According to ML-r2SCAN+rVV10, triclinic B16H10CuN12 (space group P-1) has a DOS effective mass m_d* of the conduction band of 7.9 m_0. According to ML-r2SCAN+U, Li2Mn3O7 (space group P-1) has a DOS effective mass m_d* of the conduction band of 4.0 m_0.